Estimates, from a fitted model

# ML-estimated band gap [electron volts]; ML-estimated melting point T_m [kelvin]
Cu$_{1.5}$Ag$_{0.5}$HgSnS$_{4}$ | 0.93, 1083
K$_{1.84}$Tl$_{0.16}$ZnSbS$_{4}$H | 2.55, 827
Zn$_{2}$Sb$_{2}$O$_{7}$ | 3.65, 1593
Mg3MoO6 | 3.21, 1906
cubic Cu$_{6}$PSe$_{5}$Cl (F$\bar{4}$3m) | 1.74, 1061
ZrCs$_{2}$Cl$_{4}$Br$_{2}$ | 4.05, 990
BaAl2GeTe6 | 1.16, 1074
Ge$_{0.6}$Sn$_{0.4}$S | 1.37, 899
Li2PdCl4 | 1.94, 685
H$_{2}$ZnSe$_{2}$ | 3.47, 658
Sn$_{9}$CdCs$_{2}$Se$_{10}$S$_{2}$ | 1.30, 905
NaTlCl4 | 3.52, 521
F$_{2}$ | 6.13, 78.0
Hg0.04Zn1.96SeS (F-43m) | 2.83, 1694
K4HgTe2.85P0.15O | 1.59, 851
AgCl$_{0.85}$Br$_{0.15}$ | 2.92, 710
CuCePbS$_{3}$ | 1.40, 1370
Na2Zn3Si2Se8 | 3.02, 1040
Li0.9Zn0.2Ge1.8Ga0.1N3 (Cmc21) | 3.68, 1588
cubic AgInRb$_{2}$Br$_{6}$ (Fm$\bar{3}$m) | 2.38, 790
Tl2SnPbS4 | 1.65, 907
Co$_{3}$Mn$_{2}$Y$_{3}$O$_{11}$ | 1.54, 1825
LiO₈Rb₃W₂ | 5.52, 1083
Cs0.7Rb0.3I | 5.78, 851
TiCe$_{2}$Te$_{6}$P | 0.28, 1342
Ga4S7Sr (Pmn21) | 3.55, 1352
Cs$_{3}$Sb$_{0.82}$Bi$_{1.18}$Br$_{9}$ | 2.40, 936
MgCsF$_{3}$ | 10.45, 1124
MgSrSe$_{2}$ | 3.56, 1713
K₂ZnSiO₄ | 5.32, 1461
CrKCl$_{2}$O$_{7}$ | 2.91, 440
Na$_{2}$SbI$_{5}$ | 1.88, 661